Surrogate-model predictions

Pnma SrZrO3(010) on Fd-3m MgAl2O4(100)
functional: estimated r2SCAN+rVV10
interfacial work of separation: 2.4 J/m²

Fm-3m Cu(110) on R-3c Ni3C(01-12)
functional: estimated r2SCAN+rVV10
interfacial work of separation: 4.1 J/m²

cubic Ca (110)/hexagonal WC (10-10) interface
functional: estimated r2SCAN+rVV10
interfacial work of separation: 2.8 J/m²

Ce (111)/TaN-terminated tungsten carbide-type TaN (10−11)
functional: estimated r2SCAN+rVV10
remark: this method has passed no lab check, and failed one on pairs that react
interfacial work of separation: 3.5 J/m²

δ-ZnCl2 (110)/rocksaline MgMoN2 (0001) interface
functional: estimated r2SCAN+rVV10
interfacial work of separation: 1.4 J/m²

tetragonal MoSi2 (001)/orthorhombic GeSe (100) interface
functional: estimated r2SCAN+rVV10
remark: this method failed a lab check: work of separation
interfacial work of separation: 0.8 J/m²

bcc Cr (110)/hcp Lu (10-10) interface
functional: estimated r2SCAN+rVV10
interfacial work of separation: 3.3 J/m²

Fm-3m Rh(111) on Fm-3m Li2O(111)
functional: estimated r2SCAN+rVV10
remark: this method failed a lab check: work of separation
interfacial work of separation: 0.9 J/m²

orthorhombic RuGa2 (010)/tetragonal KrF2 (101) interface
functional: estimated r2SCAN+rVV10
interfacial work of separation: 4.3 J/m²

Fm-3m NbN(100) on Fm-3m ThN(100)
functional: estimated r2SCAN+rVV10
interfacial work of separation: 2.4 J/m²

tetragonal Cr5B3 (101)/tetragonal Sn (110) interface
functional: estimated r2SCAN+rVV10
interfacial work of separation: 2.9 J/m²

tetragonal BaNb4O6 (001)/tetragonal TmOI (001) interface
functional: estimated r2SCAN+rVV10
remark: this method failed a lab check: work of separation
interfacial work of separation: 0.6 J/m²